Estimates from a network trained on simulations for materials that may not exist (not simulated directly).

Formula & Symmetry & Functional & Result \\
\hline
K₅LiMnCoH₁₂ & P3̄m1, trigonal & ML-r²SCAN & conduction-band effective mass 2.15 mₑ \\
melt-quenched amorphous SiMgOx (Si:Mg = 76:24) & - & an ML model of a learned potential & ρ_mass 2.33 g/cm³ \\